ML estimates for real and hypothetical materials (not simulated directly).

Ga2Zr2O7 (C2/m), Al replacing Zr; ML-hybrid DFT (HSE06) (remark: further charges may be stable); transition level above valence band (+1/0) 1.05 eV
amorphous Hf69Si23Zr8 oxide; ML-r²SCAN+rVV10 (remark: a learned potential made the glass); formation energy -3.53 eV/atom
K8YRh3F29 (Cm); ML-hybrid DFT (HSE06); estimated band gap 1.65 eV
PbAl2SbS4 (Cm); ML-r²SCAN+rVV10; shear modulus 16.8 GPa
I4/mcm Zr2Ni(110) deposited on Ibam SiSe2(110); ML-r²SCAN+rVV10 with HSE06 band edges (remark: this method failed a lab check); electron barrier 0.84 eV
Cs4RaBeTc2Cl16 (I41/a); ML-r²SCAN+rVV10; formation energy -1.89 eV per atom
Pd4Se (P-421c); ML-revTPSS; formation energy -0.16 eV per atom
K3NpO4 (I4/mmm); ML-DFT (r2SCAN); formation energy -2.49 eV per atom